Machine-learning estimates, not calculations

According to ML-estimated HSE06, an interstitial Cu atom paired with the Ti-on-Al substitution at nearest-neighbour distance in alpha-Al2O3 (R-3c) (remark: shallow levels aren't counted) has a +1/0 charge-state transition energy above the VBM of 5.34 eV.